Surrogate-model predictions

Formula  Functional  Remark  Work of separation [J/m2]
Pb(111) on KCl(110) (rock salt structure)  ML-predicted r2SCAN+rVV10  this method failed a lab check: a work of adhesion's change between two substrates  0.29
I4/m Ta4N5(100) on Pm-3m BaZrO3(100)  ML-predicted r2SCAN+rVV10  this method failed a lab check: work of separation  1.6
hexagonal magnesium(0001)/cubic mercury polonide (100) stack  ML-predicted r2SCAN+rVV10  -  1.24
Pm-3m ZrRh3(110) on R-3m NaInSe2(10-14)  ML-predicted r2SCAN+rVV10  this method failed a lab check: work of separation  1.97
monoclinic tantalum diarsenide (20-1)/monoclinic aluminum niobate (001) stack  ML-predicted r2SCAN+rVV10  this method failed a lab check: work of separation  0.32
hexagonal scandium diboride (11-20)/tetragonal bismuth oxytelluride (112) stack  ML-predicted r2SCAN+rVV10  this method failed a lab check: work of separation  1.82
palladium silicide (11−21) with an iron(110) overlayer  ML-predicted r2SCAN+rVV10  this method has passed no lab check, and failed one on pairs that react  3.89
cubic ScNiSb(110)/tetragonal CsAuCl3(112) stack  ML-predicted r2SCAN+rVV10  -  1.83
cubic TiRu(100)/tetragonal strontium orthotitanate (001) stack  ML-predicted r2SCAN+rVV10  this method failed a lab check: work of separation  1.51
cubic TbMg(100)/monoclinic Gd3BiO3(100) stack  ML-predicted r2SCAN+rVV10  this method failed a lab check: work of separation  1.96
P4/mmm Ba2Nb5O9(001) on Pnma ZrPtGe(101)  ML-predicted r2SCAN+rVV10  -  1.49
Fm-3m NaCl(100) on P-42m AgIn5Se8(001)  ML-predicted r2SCAN+rVV10  -  0.31
cubic V3Sb(110)/orthorhombic gallium(111) stack  ML-predicted r2SCAN+rVV10  -  4.67
P63/mmc Zr(0001) on P-3m1 SrMg2As2(0001)  ML-predicted r2SCAN+rVV10  this method failed a lab check: work of separation  1.55
rhombohedral antimony(0001)/orthorhombic Y3Ge4(001) stack  ML-predicted r2SCAN+rVV10  -  0.91
Imm2 SrSi6N8(100) on Pn-3m SiC2N4(100)  ML-predicted r2SCAN+rVV10  -  1.76
rhombohedral PdCoO2(0001)/orthorhombic Pt3Ge2(001) stack  ML-predicted r2SCAN+rVV10  -  3.44
Si-terminated pentamolybdenum trisilicide (110) with an iridium(111) overlayer  ML-predicted r2SCAN+rVV10  this method has passed no lab check, and failed one on pairs that react  4.28
cubic ZrRu(100)/hexagonal nickel antimonide (10-10) stack  ML-predicted r2SCAN+rVV10  -  3.01
tetragonal Ta5Ge3(110)/cubic cobalt disilicide (111) stack  ML-predicted r2SCAN+rVV10  -  3.59
hexagonal gallium nitride (0001)A/rhombohedral RbLaO2(0001) stack  ML-predicted r2SCAN+rVV10  -  0.56
P-3m1 Ge2As2Te5(0001) on Pnma Cd2GeAs4(100)  ML-predicted r2SCAN+rVV10  -  0.49
cubic TmTl(110)/hexagonal CoSn(20-21) stack  ML-predicted r2SCAN+rVV10  -  2.21
hexagonal lithium phosphide (10-10)/hexagonal lithium arsenide (10-10) stack  ML-predicted r2SCAN+rVV10  -  1.27
cubic aluminum(111)/orthorhombic PtGeSe(100) stack  ML-predicted r2SCAN+rVV10  this method failed a lab check: work of separation  1.53
cubic hafnium nitride (100)/tetragonal ditantalum silicide (211) stack  ML-predicted r2SCAN+rVV10  -  2.76
cubic HfW2(100)/tetragonal zirconium trialuminide (001) stack  ML-predicted r2SCAN+rVV10  -  4.15
cubic TmNiSb(100)/cubic sodium chloride (100) stack  ML-predicted r2SCAN+rVV10  -  0.53
orthorhombic V3B4(001)/trigonal magnesium chloride (0001) stack  ML-predicted r2SCAN+rVV10  this method failed a lab check: work of separation  0.55
tetragonal indium(101)/tetragonal Ga2AsP(100) [zincblende (110)] stack  ML-predicted r2SCAN+rVV10  this method failed a lab check: work of separation  0.86
tetragonal Ir3Si(110)/cubic TbMg(100) stack  ML-predicted r2SCAN+rVV10  -  4.9
Pm-3m LaPd3(111) on P-31m SrSb2O6(10-11)  ML-predicted r2SCAN+rVV10  this method failed a lab check: work of separation  1.74